These calculated values have been blurred a little, so none is exact.

This section concerns the Se-for-Si substitution at plane 2, site 1 (4-fold coordinated by Si) in a-Ti₀.₃₃Si₀.₆₇-on-Si contact sample 3, whose n-SBH change in approximate r2SCAN (Ansatz, unrelaxed) is about -0.72 eV.
If you need the VBM of MgAl₂S₄ relative to SnSe₂ for SnSe2 on MgAl2S4 (remark: this method failed a lab check: barrier for holes), approximate r2SCAN+rVV10 with HSE06 band edges gives about 0.1 eV.
Approximate r2SCAN segregation energy E_seg from the InP interior for Mn replacing Ga or In at the interface of In₀.₅Ga₀.₅As grown on InP(001) (1.43×10¹⁴/cm²): -0.08 eV.
Within approximate r2SCAN, the ΔE vs. main interface site (replacing Ga, GaN atomic layer 5) for Mn replacing Al or Ga at the interface of Al₀.₂₅Ga₀.₇₅N grown on GaN(0001) (2.85×10¹⁴/cm²) comes to about 0.03 eV.
